Predictions of a model fitted to DFT for real and hypothetical materials.

Calculations on monoclinic Hf2Mg4Si3SnSe16 in P21, #4 with ML-r²SCAN+rVV10 yield a hole effective mass m_p* of 2.27 m_0.

With ML-r²SCAN+rVV10, we obtain for hexagonal WMgTm in P-62m, #189 a bulk modulus B of 88 GPa.

Calculations on the junction between In0.375Al0.625P and Al0.5Ga0.5P, pseudomorphic on InP(001) with ML-HSE06 + SOC (remark: this method failed a lab check) yield an E_c(second layer) - E_c(first layer) of -0.16 eV.

With an ML model of a dielectric-dependent hybrid + SOC, we obtain for the junction between β-Al1.25Ga0.75O3 and β-Al0.5In0.5GaO3, pseudomorphic on β-Al0.5Ga1.5O3(−201) (remark: this method failed a lab check) an E_c(second layer) - E_c(first layer) of -1.04 eV.